# ML estimates for possibly hypothetical materials (not first-principles results)

Q: What does ML-r2SCAN+rVV10 give for Cu2Ni3S4 (C2)?
A: The enthalpy of formation is -0.33 eV per atom.

Task: estimate the ML-r2SCAN+U result for MgFeF5 (C2/c, monoclinic).
Answer: enthalpy of formation -3.10 eV per atom